CuZn on GaSb(001) by ML-r2SCAN meta-GGA => interface energy 0.9 J/m²
In3AlAs4 [#215], Au_In by an ML model of the study of a defect (r²SCAN+rVV10, against HSE06's band edges) (remark: further charges may be stable) => defect's formation energy in mid-gap, under the growth that favours it 1.7 eV
InAs/In0.6875Ga0.3125As0.625Sb0.375 heterojunction (substrate: GaSb(001)) by ML-HSE06 + SOC (remark: this method failed a lab check) => hole barrier from the first layer into the second -0.3 eV
YNi6B3MoRh8 [P4/mmm] by ML-r2SCAN meta-GGA => shear modulus 95 GPa
Tl3Cu4Te4 [#194] by ML-HSE06+D3 => formation energy -0.2 eV per atom
LaCoRuP2 [#119] by ML-r2SCAN meta-GGA => plasma frequency 4.0 eV
CaB2O4 [P4/mmm] by ML-r2SCAN meta-GGA => electronic permittivity by r2SCAN 2.9
Ba3Zn4Cd2P2N4 [Pnma] by ML-r2SCAN meta-GGA => bulk modulus 82 GPa